Estimated by a model fitted to DFT

beta-Si3N4 (P63/m), scandium at a silicon site paired with an oxygen atom at an interstitial site; ML-HSE06 (remark: shallow levels aren't counted); location of ε(0/-1) above the valence band edge 0.87 eV
tetragonal SrTiO3, one P atom in place of a host Sr atom and a single La atom replacing Sr on neighbouring sites; ML-predicted HSE06; binding energy (attraction positive) for La_Sr(+1) + P_Sr(+3) → La_Sr–P_Sr(+4) 0.01 eV
SiC, Ca_i [+2], 4H; surrogate HSE06; long-range migration barrier 2.45 eV
wurtzite GaN, complex of a single W atom replacing Ga and one Zr atom in place of a host Ga atom at nearest-neighbour separation; surrogate HSE06 (remark: shallow levels aren't counted); thermodynamic charge transition level (+3/+2) from the valence band 1.35 eV
Hf0.5Zr0.5O2 in hafnia's polar orthorhombic form, with Hf and Zr in alternate (001) planes, first-neighbour pair formed by one Ga atom in place of a host Zr atom and I at a site normally held by O; ML-estimated HSE06 (remark: shallow levels aren't counted); +2/0 level, VBM-referenced 1.35 eV
wurtzite AlN, Be at a site normally held by Al paired with an interstitial Ni atom at nearest-neighbour distance; ML-predicted HSE06; neutral complex dissociation energy 2.92 eV
monoclinic HfO2, F on O's site next to P on Hf's site; surrogate HSE06; pair binding energy (F_O(+1) + P_Hf(-3) → F_O–P_Hf(-2)) 1.19 eV
GaAs (F-43m), interstitial tungsten diffusion, zinc-blende, charge +2; estimated r2SCAN; migration barrier 1.32 eV
2H-WS2 (P63/mmc), nearest-neighbor pair of a Mn interstitial and a Cl_i interstitial; estimated HSE06; binding energy of the complex formed via Cl_i(0) + Mn_i(+1) → Cl_i–Mn_i(+1) 0.92 eV
bulk 2H-MoS2, Cl in interstitial configuration with charge +1; estimated r2SCAN; energy barrier for diffusion (excluding formation) 1.21 eV
zinc-blende SiGe (F-43m), Nb on Ge's site next to interstitial F, an ordered alloy; ML-HSE06; pair binding energy for a Fermi level at the valence band's top 0.35 eV
α-Ge, C interstitial next to the Ge vacancy; surrogate HSE06 (remark: shallow levels aren't counted); ε(0/-1) − E_V 0.32 eV
monoclinic ZrO2, S on O's site next to interstitial Cl; estimated HSE06 (remark: shallow levels aren't counted); transition level above valence band (0/-1) 3.61 eV
α-Al2O3, one P atom in place of a host O atom directly beside Be occupying one Al site; estimated HSE06 (remark: shallow levels aren't counted); 0/-1 charge-state transition energy above the VBM 3.43 eV
anatase TiO2, Re on Ti's site next to Sn on Ti's site; ML-estimated HSE06; binding energy (positive if they attract) (Re_Ti(0) + Sn_Ti(0) → Re_Ti–Sn_Ti(0)) -0.03 eV
cubic BN, C on B's site next to Si on B's site; ML-predicted HSE06; binding energy (positive if they attract) (C_B(-1) + Si_B(-1) → C_B–Si_B(-2)) 1.31 eV
Si (Fd-3m), -2 state of Mg on Si moving with a neighbouring V_Si, diamond-cubic; estimated HSE06; migration barrier 1.95 eV
ZnTe, diffusing Mo interstitials with charge +2, zinc-blende; estimated r2SCAN; hopping barrier for long-range diffusion 1.1 eV
crystalline InGaZnO4, with Ga and Zn ordered in rows, nearest-neighbor pair of a N_i interstitial and an As_O substitution; surrogate HSE06; binding energy for As_O(0) + N_i(0) → As_O–N_i(0) 0.75 eV
bixbyite Y2O3, Al at an Y site next to a Mo atom occupying an Y site; ML-HSE06 (remark: shallow levels aren't counted); ε(-1/-2) referenced to the valence band edge 5.28 eV
alpha-quartz GeO2 (P3121), complex of Mn at a Ge site and an extra, interstitial H atom; estimated HSE06 (remark: shallow levels aren't counted); transition level below conduction band (+2/+1) 4.18 eV
ZnO (P63mc), interstitial Mo diffusion, wurtzite, charge +6; ML-predicted r2SCAN; kinetic barrier to long-range diffusion 1.74 eV
fluorite CeO2, As on O's site next to interstitial O; ML-estimated HSE06 (remark: shallow levels aren't counted); +1/-1 thermodynamic level (from VBM) 2.32 eV
α-quartz SiO2, mobile interstitial Be in the 0 charge state; ML-predicted r2SCAN; migration barrier 1.32 eV
rhombohedral LaAlO3, complex of B at an Al site and substitutional In on the Al sublattice; estimated HSE06; binding energy with the Fermi level at the conduction band's bottom 0.2 eV
In0.5Ga0.5As, with In and Ga in alternate (001) planes (the real alloy is mostly random), gallium atom occupying an indium site next to sodium replacing a gallium atom; ML-predicted HSE06; charge-conserving binding energy for Ga_In(0) + Na_Ga(0) → Ga_In–Na_Ga(0) 0.28 eV
diamond, single Ca atom replacing C directly beside a single Sb atom replacing C; estimated HSE06 (remark: shallow levels aren't counted); +1/0 transition level relative to the CBM (downward) 2.33 eV
La2O3 (P-3m1), Se_O bound to a nearest-neighbour O vacancy, q = +2, hexagonal; ML-r2SCAN; migration barrier 1.73 eV
β-Ga2O3, S on O's site next to Sc on Ga's site; surrogate HSE06; fixed-charge binding energy (q = +4) -0.03 eV
zircon (ZrSiO4), Ga on the Si site next to Ge in place of one Zr atom; surrogate HSE06 (remark: shallow levels aren't counted); ε(+1/0) − E_V 0.26 eV
cassiterite (tin dioxide), complex of a vanadium interstitial defect and a Li interstitial defect; surrogate DFT-HSE06; binding energy (positive if they attract) (Li_i(+1) + vanadium_i(+2) → Li_i–vanadium_i(+3)) -0.51 eV
Sc2O3 (Ia-3), mobile interstitial Sb carrying total charge +3, bixbyite; estimated r2SCAN; hopping barrier for long-range diffusion 1.88 eV